Estimated by a model fitted to DFT

With estimated HSE06 hybrid DFT, we obtain for the La<sub>In</sub>-Cl<sub>i</sub> associate in zinc-blende InP a pairing energy (isolated defects minus complex) for E<sub>F</sub> at the CBM of 0.32 eV.

Calculations on the Ge<sub>Al</sub>-Na<sub>Al</sub> associate in α-Al<sub>2</sub>O<sub>3</sub> with ML-estimated HSE06 hybrid DFT yield a pairing energy (isolated defects minus complex) for Ge<sub>Al</sub> (q = -1) + Na<sub>Al</sub> (q = -2) → (Ge<sub>Al</sub>-Na<sub>Al</sub>) (q = -3) of -0.57 eV.

With estimated HSE06 hybrid DFT, we obtain for interstitial Na next to interstitial O in diamond-cubic Ge [Fd-3m] a pairing energy (isolated defects minus complex) for neutral defects of 0.37 eV.

Calculations on the As<sub>Ga</sub>-C<sub>N</sub> associate in wurtzite GaN with ML-HSE06 hybrid DFT yield a pairing energy (isolated defects minus complex) for As<sub>Ga</sub> (q = 0) + C<sub>N</sub> (q = -1) → (As<sub>Ga</sub>-C<sub>N</sub>) (q = -1) of 0.7 eV.

With ML-predicted HSE06 hybrid DFT, we obtain for P on Ga's site next to W on Ga's site in zinc-blende GaAs [F-43m] a pairing energy (isolated defects minus complex) for neutral defects of 0.47 eV.

Calculations on the Al<sub>Ga</sub>-Ba<sub>Ga</sub> associate in monoclinic Ga<sub>2</sub>O<sub>3</sub> with surrogate HSE06 hybrid DFT yield a pairing energy (isolated defects minus complex) for Al<sub>Ga</sub> (q = 0) + Ba<sub>Ga</sub> (q = 0) → (Al<sub>Ga</sub>-Ba<sub>Ga</sub>) (q = 0) of 0.2 eV.

Calculations on Ga on Si's site next to interstitial C in α-quartz SiO2 [P3221] with ML-predicted HSE06 hybrid DFT yield a pairing energy (isolated defects minus complex) for E<sub>F</sub> at the CBM of -1.09 eV.

Calculations on the Ta<sub>Hf</sub>-Ta<sub>Hf</sub> associate in monoclinic ordered Hf<sub>0.5</sub>Zr<sub>0.5</sub>O<sub>2</sub> [Pc] (ordered alloy) with surrogate HSE06 hybrid DFT yield a pairing energy (isolated defects minus complex) for Ta<sub>Hf</sub> (q = -1) + Ta<sub>Hf</sub> (q = 0) → (Ta<sub>Hf</sub>-Ta<sub>Hf</sub>) (q = -1) of 0.28 eV.

Calculations on the Sn<sub>Y</sub>-V<sub>O</sub> associate in cubic Y<sub>2</sub>O<sub>3</sub> [Ia-3] with ML-predicted HSE06 hybrid DFT yield a pairing energy (isolated defects minus complex) for Sn<sub>Y</sub> (q = +1) + V<sub>O</sub> (q = +1) → (Sn<sub>Y</sub>-V<sub>O</sub>) (q = +2) of 0.21 eV.

With ML-HSE06 hybrid DFT, we obtain for N on P's site next to Se on P's site in zinc-blende GaP [F-43m] a pairing energy (isolated defects minus complex) for neutral defects of 0.04 eV.

With ML-estimated HSE06 hybrid DFT, we obtain for Mg on Sn's site next to N on O's site in rutile SnO2 [P42/mnm] a pairing energy (isolated defects minus complex) for Mg<sub>Sn</sub> (q = 0) + N<sub>O</sub> (q = 0) → (Mg<sub>Sn</sub>-N<sub>O</sub>) (q = 0) of 1.71 eV.

Calculations on the C<sub>Si</sub>-Lu<sub>C</sub> associate in 4H-SiC with ML-predicted HSE06 hybrid DFT yield a pairing energy (isolated defects minus complex) for C<sub>Si</sub> (q = 0) + Lu<sub>C</sub> (q = -1) → (C<sub>Si</sub>-Lu<sub>C</sub>) (q = -1) of 2.11 eV.

With ML-HSE06 hybrid DFT, we obtain for the N<sub>O</sub>-Zr<sub>Ge</sub> associate in argutite (GeO<sub>2</sub>) a pairing energy (isolated defects minus complex) for N<sub>O</sub> (q = +5) + Zr<sub>Ge</sub> (q = 0) → (N<sub>O</sub>-Zr<sub>Ge</sub>) (q = +5) of 0.2 eV.

Calculations on the F<sub>O</sub>-N<sub>O</sub> associate in bromellite (BeO) with surrogate HSE06 hybrid DFT yield a pairing energy (isolated defects minus complex) for F<sub>O</sub> (q = -3) + N<sub>O</sub> (q = -1) → (F<sub>O</sub>-N<sub>O</sub>) (q = -4) of -1.3 eV.

With ML-predicted HSE06 hybrid DFT, we obtain for Ga on Zn's site next to La on Zn's site in wurtzite ZnO [P63mc] a pairing energy (isolated defects minus complex) for E<sub>F</sub> at the CBM of -0.39 eV.

Calculations on the Y<sub>Hf</sub>-Cr<sub>i</sub> associate in m-HfO<sub>2</sub> with surrogate HSE06 hybrid DFT yield a pairing energy (isolated defects minus complex) for Y<sub>Hf</sub> (q = -1) + Cr<sub>i</sub> (q = 0) → (Y<sub>Hf</sub>-Cr<sub>i</sub>) (q = -1) of 0.2 eV.